Estimated by a model fitted to DFT

formula, functional, remark, separation work [J/m²]
Pmc21 InGaN2(010) [wurtzite (10-10)] on a Pna21 zinc germanium nitride (010) substrate, ML-predicted r²SCAN+rVV10, -, 2.04
Pmn21 tungsten ditelluride (001) on a P63/mmc manganese telluride (0001) substrate, ML-predicted r²SCAN+rVV10, this method failed a lab check: work of separation, 0.25